Estimates from a network trained on simulations for real and hypothetical materials (not first-principles results)

| formula | symmetry | system | method | result |
|---|---|---|---|---|
| LaInO3 | Pm-3m | (110) surface | an ML model of the study of adsorption in HSE06 (starting from r2SCAN's structures) | hybrid-DFT (HSE06) adsorption energy for *F 0.30 eV |
| orthorhombic Sc2Al4O9(010) surface | Pbam, no. 55 | - | an ML model of the study of adsorption in HSE06 (starting from r2SCAN's structures) | adsorption energy E_ads of CO calculated with the HSE06 hybrid functional -0.46 eV |
| Ga3Si2 | Cmcm | (010) surface | an ML model of the study of adsorption in HSE06+D4 (starting from r2SCAN's structures) | ΔE_ads of H (HSE06-D4) -0.05 eV |
| rhombohedral Sm2BiSb(20-25) surface | R-3m, no. 166 | - | an ML model of the study of adsorption in HSE06 (starting from r2SCAN's structures) | adsorption energy E_ads of OH calculated with the HSE06 hybrid functional -0.86 eV |
| monoclinic Rh4Zn13(11-1) surface | C2/m, no. 12 | - | an ML model of the study of adsorption in HSE06+D4 (starting from r2SCAN's structures) | ΔE_ads of H (HSE06-D4) -0.51 eV |
| orthorhombic SrCaRh(100) surface | Pmma, no. 51 | - | ML-DFT (r2SCAN) | ΔE_O* (r2SCAN) -2.10 eV |
| Pu2HfS6 | Immm | (010) surface | ML-DFT (r2SCAN) | DFT-r2SCAN OH adsorption energy 0.63 eV |
| tetragonal Mg8TcW4N3(001) surface | I4/mmm, no. 139 | - | an ML model of the study of adsorption in HSE06 (starting from r2SCAN's structures) | hybrid-DFT (HSE06) adsorption energy for *N -0.51 eV |
| trigonal In3GeSi5(0001) surface | P3m1, no. 156 | - | ML-DFT (r2SCAN) | DFT-r2SCAN NH3 adsorption energy -0.72 eV |
| orthorhombic Eu5FeIrPt4(001) surface | Pmma, no. 51 | - | ML-RPBE | carbon adsorption energy calculated with the RPBE functional 2.96 eV |
| Ni2FeO4 | Fd-3m | (310) surface | an ML model of the study of adsorption in HSE06 (starting from r2SCAN's structures) | adsorption energy E_ads of OH calculated with the HSE06 hybrid functional 0.33 eV |
| orthorhombic MnAg2(130) surface | Immm, no. 71 | - | an ML model of the study of adsorption in HSE06 (starting from r2SCAN's structures) | hybrid-DFT (HSE06) adsorption energy for *O 0.09 eV |
| monoclinic Ca2YGaSiH5(001) surface | Pm, no. 6 | - | ML-RPBE | hydrogen adsorption energy calculated with the RPBE functional -0.07 eV |
| HfTa2C | Cmmm | (100) surface | ML-RPBE | adsorption energy of CO calculated with the RPBE functional -2.64 eV |
| cubic EuB6 (europium hexaboride) | Pm-3m, no. 221 | (100) face | an ML model of the study of adsorption in HSE06 (starting from r2SCAN's structures) | adsorption energy E_ads of CO calculated with the HSE06 hybrid functional -1.78 eV |
| orthorhombic Tb2Bi2Se3O3(110) surface | Ima2, no. 46 | - | an ML model of the study of adsorption in HSE06+D4 (starting from r2SCAN+rVV10's structures) | ΔE_ads of H (HSE06-D4) 0.22 eV |
| Ni2Fe2O7 | Fd-3m | (111) surface | an ML model of the study of adsorption in HSE06+D4 (starting from r2SCAN's structures) | adsorption energy E_ads of H2O calculated using HSE06 with the D4 dispersion correction -1.09 eV |
| rhombohedral TiAl5GeSb3(0001) surface | R-3m, no. 166 | - | an ML model of the study of adsorption in HSE06+D4 (starting from r2SCAN's structures) | ΔE_ads of O (HSE06-D4) -0.64 eV |
| monoclinic ordered Pd2In0.5Ga0.5(001) surface | P21/m, no. 11 | - | ML-RPBE | oxygen adsorption energy calculated with the RPBE functional 1.61 eV |
| rhombohedral ZnInPTe(11-20) surface | R3m, no. 160 | - | ML-RPBE | oxygen adsorption energy calculated with the RPBE functional 0.82 eV |
| hexagonal Zr2Be2Cl(10-11) surface | P63/mmc, no. 194 | - | an ML model of the study of adsorption in HSE06 (starting from r2SCAN's structures) | hybrid-DFT (HSE06) adsorption energy for *N -2.68 eV |
| cubic Cu3Ir4O12(310) surface | Im-3, no. 204 | - | ML-RPBE | oxygen adsorption energy calculated with the RPBE functional 1.66 eV |
| CaBi2Se4 | Fddd | (112) surface | ML-BEEF-vdW, on RPBE's structures | N adsorption energy (BEEF-vdW) 1.82 eV |
| tetragonal W2GaB2(201) surface | P4/mbm, no. 127 | - | an ML model of the study of adsorption in HSE06 (starting from r2SCAN's structures) | adsorption energy E_ads of CO calculated with the HSE06 hybrid functional -1.72 eV |